Properties predicted by machine learning for real and hypothetical materials.

When trigonal Fr<sub>3</sub>Rb(TeO<sub>3</sub>)<sub>2</sub> [No. 164] is calculated with ML-r2SCAN+rVV10, the bulk modulus K is 25.1 GPa. When cubic AgAuSb [No. 216] is calculated with ML-r2SCAN, the bulk modulus K is 90 GPa.